ML-r2SCAN+rVV10 gives Al2Se2S(130) surface (C2/c) a surface energy per unit area of 0.44 J/m^2.
ML-HSEsol gives RbMgB6P2 (P2/m) (remark: without LO-TO splitting) a maximum zone-center phonon frequency (no LO-TO splitting) of 1080 cm⁻¹.